Learned estimates of DFT results for real and hypothetical materials.

CaZnO₂ (Pnma), (013)-oriented surface; ML-RPBE; ΔE_F (RPBE) 0.2 eV
FeTiB₂O₆ (P1̄), (132)-oriented surface; ML-RPBE; ΔE_H (RPBE) 0.1 eV
FeAsO4 (Cmmm), (010) surface; ML-RPBE; ΔE_H (RPBE) -0.1 eV
PrAlO₃ (Pnma), (001)-oriented surface; an ML model of the study of adsorption in HSE06 (starting from r2SCAN's structures); H adsorption energy (HSE06) 0.9 eV
AgScZrTiSe₆ (P1), (001)-oriented surface; ML-RPBE; ΔE_O (RPBE) 1.5 eV
CdGeAs₂ (I4̄2d), (110)-oriented surface; an ML model of the study of adsorption in HSE06+D4 (starting from r2SCAN's structures); H adsorption energy (HSE06+D4) 0.0 eV
Mg₅Sc₂Sn₅Au₄ (Fm3̄m), (110)-oriented surface; ML-RPBE; CO adsorption energy (RPBE) -0.8 eV
SnTe₂ (Pa3̄), (100)-oriented surface; ML-DFT (r2SCAN); r2SCAN-calculated adsorption energy E_ads for OH 0.5 eV
TiSn (P63/mmc), (11-20) surface; ML-RPBE; ΔE_H (RPBE) -0.6 eV
ordered AlSb₀.₆₂₅As₀.₃₁₂₅P₀.₀₆₂₅ (C2), (101̄)-oriented surface; an ML model of the study of adsorption in HSE06+D4 (starting from r2SCAN's structures); N adsorption energy (HSE06+D4) 0.4 eV
LaCo₄Sn₂ (I4/mcm), (310)-oriented surface; ML-RPBE; CO adsorption energy (RPBE) -1.8 eV
MnSb₄O₁₂ (P1), (103̄)-oriented surface; ML-DFT (r2SCAN); r²SCAN ΔE_ads(H) -2.5 eV